| crystal | space group | functional | Debye temperature (ΘD) [K] |
|---|---|---|---|
| La6Ti2Ni2CN7 | P-1 | ML-r²SCAN | 405 |
| Y2GaTeO7 | Imma | ML-r2SCAN+U | 534 |
| V6O5I19 | Fdd2 | ML-r2SCAN+U+rVV10 | 125 |
| Sr3MgTcO6 | R-3c | ML-r²SCAN | 499 |